Learned estimates of DFT results (not first-principles results):

Y-doped SiO2 glass (13 cation % Y); an ML model of a learned potential; density (d): 2.52 g/cm^3
LaOCl(001) (matlockite structure)–Zn(0001) interface; ML-r2SCAN+rVV10 with HSE06 band edges; electron injection barrier: 1.71 eV
Ti2AlC on BP(001); ML-r2SCAN; energy per unit interface area: 0.01 J m-2
BaSiF6(10-10) (R-3m)/AlAs(110) (F-43m) heterojunction; ML-r2SCAN+rVV10 with HSE06 band edges; ΔE_v (BaSiF6 relative to AlAs): -5.98 eV
germanium-antimony-tellurium glass (24 at.% Ge, 6 at.% Sb and 70 at.% Te); an ML model of a learned potential; density (d): 5.47 g/cm^3
Ge-Al-Sc-O glass (cation ratio Ge:Al:Sc = 59:26:15); an ML model of a learned potential; density (d): 3.45 g/cm^3
trigonal AlVMgO6 in P-31c, no. 163; ML-r2SCAN (remark: without LO-TO splitting); maximum zone-center phonon frequency (no LO-TO splitting): 822 1/cm
tetragonal Ni2Ir2Pt in I4/mmm, no. 139, (105) face; ML-RPBE; N adsorption energy (RPBE): -0.25 eV
LaNi2Ge in R-3m; ML-r2SCAN; electrical resistivity at 300 K: 20.7 uOhm cm
Y3Rh in Pnma; ML-r2SCAN; estimated energy band gap: 0.00 eV
monoclinic Sr2HfZrO6 in P2_1/c, no. 14; ML-r2SCAN; ε(0): 31.1
Ti2Ga3 on Ga2AsSb(001); ML-r2SCAN with HSE06 band edges (remark: this method failed a lab check); electron injection barrier: 0.08 eV
film of Ni2B(110) (I4/mcm) on As2Se3(010) (P2_1/c); ML-r2SCAN+rVV10 (remark: this method failed a lab check); W_sep: 2.19 J m-2
Zr27.8Si9.3O40.9N22 glass; ML-r2SCAN+rVV10 (remark: a learned potential made the glass); Young's modulus: 140 GPa
monoclinic Mg4Ta6Mo6GaZnC9 in C2/m, no. 12, (001) face; an ML model of the study of adsorption in HSE06 (starting from r2SCAN's structures); energy of oxygen adsorption with the Heyd–Scuseria–Ernzerhof (HSE06) functional: -0.77 eV
monoclinic La3CuSb4O4 in C2/m, no. 12; ML-r2SCAN; E_form: -2.20 eV atom⁻¹